Surrogate-model predictions

estimated r²SCAN+rVV10 run on orthorhombic HfSi(210) deposited on cubic YNi₂(110) finished: work of separation = 3.4 J/m²
estimated r²SCAN+rVV10 run on cubic C(110) deposited on orthorhombic RbO(001) finished: work of separation = 0.51 J/m²
estimated r²SCAN+rVV10 run on cubic Cu(100) deposited on cubic NbIr₃(110) finished: work of separation = 3.93 J/m²
estimated r²SCAN+rVV10 run on Fd-3m NdMg2(110) on R-3m GaGeTe(0001) (remark: this method failed a lab check: work of separation) finished: work of separation = 0.96 J/m²
estimated r²SCAN+rVV10 run on tetragonal Gd₂BiO₂(101) deposited on cubic Nb(100) finished: work of separation = 2.69 J/m²
estimated r²SCAN+rVV10 run on cubic ZnTe(100) deposited on orthorhombic Sr₃As₄(110) finished: work of separation = 0.7 J/m²
estimated r²SCAN+rVV10 run on cubic Fe(110) deposited on cubic K₂Te(110) (remark: this method failed a lab check: work of separation) finished: work of separation = 0.87 J/m²
estimated r²SCAN+rVV10 run on cubic Li(100) deposited on monoclinic Nb₆C₅(111̄) finished: work of separation = 2.54 J/m²